ML-r²SCAN predicts that the Sn_S–S_Sn double antisite in Sn₂(SO₄)₃ [P1̄, #2] (charge: 0) has an energy required to interchange two atoms on nearby lattice sites of 3.04 eV.

ML-r²SCAN gives the F_Ba–Ba_F double antisite in barium hexafluorohafnate [R3̄m, #166] (charge: 0) an energy required to interchange two atoms on nearby lattice sites of 5.90 eV.

ML-r²SCAN predicts that Ir and Sn on each other's sites in Ir3Sn2 [P-3m1] (charge: 0) has an energy required to interchange two atoms on nearby lattice sites of 2.39 eV.

ML-r²SCAN predicts that the In_Zn–Zn_In double antisite in ZnIn [Pm3̄m, #221] (charge: 0) has an energy required to interchange two atoms on nearby lattice sites of 0.29 eV.

ML-r²SCAN predicts that Ge and Si on each other's sites in Ti4GeSi3 [P21/m] (charge: 0) has an energy required to interchange two atoms on nearby lattice sites of 0.00 eV.

ML-r²SCAN gives Cu and Si on each other's sites in V2CuSi4 [Cmcm] (charge: 0) an energy required to interchange two atoms on nearby lattice sites of 1.27 eV.

ML-r²SCAN gives the Sb_Se–Se_Sb double antisite in Sb₂Se₂S [R3m, #160] (charge: 0) an energy required to interchange two atoms on nearby lattice sites of 1.69 eV.

ML-r²SCAN predicts that the F_O–O_F double antisite in Y(CrO₄)F [C2/m, #12] (charge: 0) has an energy required to interchange two atoms on nearby lattice sites of 2.45 eV.

ML-r²SCAN gives the Ta_Rh–Rh_Ta double antisite in Rh₇TaC₈ [Fm3̄m, #225] (charge: 0) an energy required to interchange two atoms on nearby lattice sites of 0.73 eV.

ML-r²SCAN gives the Ga_Pd–Pd_Ga double antisite in Pd₅Ga₂Ge [Pbam, #55] (charge: 0) an energy required to interchange two atoms on nearby lattice sites of 1.24 eV.

ML-r²SCAN gives the Ga_Mg–Mg_Ga double antisite in MgGa [I4̄2d, #122] (charge: 0) an energy required to interchange two atoms on nearby lattice sites of 0.77 eV.

ML-r²SCAN gives the Ni_Hg–Hg_Ni double antisite in HgNiP [Pnma, #62] (charge: 0) an energy required to interchange two atoms on nearby lattice sites of 1.32 eV.